Machine-learning estimates, not calculations

crystal; symmetry; system; method; result
ferroelectric orthorhombic HfO2; -; Na on the Hf site beside Lu on the Hf site; surrogate HSE06; binding energy associated with Lu_Hf(-1) + Na_Hf(+1) → Lu_Hf–Na_Hf(0) 0.67 eV
zinc-blende GaAs; -; complex of a single Cd atom replacing Ga and the O_As substitutional defect at nearest-neighbour separation; ML-predicted HSE06; binding energy (positive if they attract) (Cd_Ga(-1) + O_As(+1) → Cd_Ga–O_As(0)) 1.02 eV
cubic BAs; -; La on B's site next to Si on B's site; ML-estimated HSE06; binding energy (positive if they attract) (between neutral defects) -0.04 eV
4H-SiC; P63mc; first-neighbour pair formed by substitutional Ga on the C site and substitutional Zn on the C site; estimated HSE06; binding energy (positive if they attract) (between neutral defects) 1.12 eV